Learned estimates of DFT results for possibly hypothetical materials (not simulated directly).

With ML-r2SCAN+U, we obtain for Cu2NbVO6 (space group R3, #146) a predicted volume deformation potential of the band gap a_V of 0.8 eV.

Calculations on SrLaAlPdSe5 (space group P1, #1) with ML-r2SCAN yield a predicted volume deformation potential of the band gap a_V of 2.5 eV.

Calculations on K3MnF7 (space group P4/mbm, #127) with ML-r2SCAN+U yield a predicted volume deformation potential of the band gap a_V of -0.1 eV.

Calculations on Co3Sb2H6RuO18 (space group C2/m) with ML-r2SCAN+U yield a predicted volume deformation potential of the band gap a_V of 1.4 eV.

Calculations on CaGeO2(O2) (space group Pmma) with ML-r2SCAN yield a predicted volume deformation potential of the band gap a_V of -2.3 eV.

With ML-r2SCAN, we obtain for BaCaO2 (space group Pnma, #62) a predicted volume deformation potential of the band gap a_V of 0.3 eV.

Calculations on AgGdCoWO6 (space group P21, #4) with ML-r2SCAN+U yield a predicted volume deformation potential of the band gap a_V of 2.7 eV.

Calculations on SrLa2O4 (space group Cmcm, #63) with ML-r2SCAN yield a predicted volume deformation potential of the band gap a_V of 3.0 eV.

With ML-r2SCAN, we obtain for PbBeOCl2 (space group P21/c, #14) a predicted volume deformation potential of the band gap a_V of 1.5 eV.

With ML-r2SCAN, we obtain for CoZrSiO5 (space group C2/c, #15) a predicted volume deformation potential of the band gap a_V of 1.2 eV.

Calculations on Ga2TeSe2 (space group I41md, #109) with ML-r2SCAN yield a predicted volume deformation potential of the band gap a_V of 0.5 eV.

Calculations on Sr6CdRu2O12 (space group C2/m, #12) with ML-r2SCAN yield a predicted volume deformation potential of the band gap a_V of 0.9 eV.

Calculations on CuGe2O5 (space group C2/c, #15) with ML-r2SCAN+rVV10 yield a predicted volume deformation potential of the band gap a_V of 1.0 eV.

With ML-r2SCAN, we obtain for Ba3MgAg4Sn2Se2S8 (space group Cmc21, #36) a predicted volume deformation potential of the band gap a_V of -0.3 eV.

With ML-r2SCAN+rVV10, we obtain for Ge2Te6As6Se5 (space group Cmce, #64) a predicted volume deformation potential of the band gap a_V of 2.4 eV.